Estimated by a model fitted to DFT

| compound | case | method | complex binding energy with E_F at mid-gap [eV] |
|---|---|---|---|
| ferroelectric orthorhombic HfO2 | Al on Hf's site next to Lu on Hf's site | estimated HSE06 | -0.04 |